Values estimated by a neural network for real and hypothetical materials (not calculations):

ML-r2SCAN and HSE06 predicts that tin manganese oxide (SnMnO4) [I4_1md] has a maximum polar-mode LO frequency ω_LO of 785 cm-1.

ML-HSE06 + SOC gives the SiGe (15.625% Ge)/Hg0.25Zn0.5Cd0.25S heterojunction, coherently strained to (110)-oriented Ge a predicted bandgap of the first layer of 0.90 eV.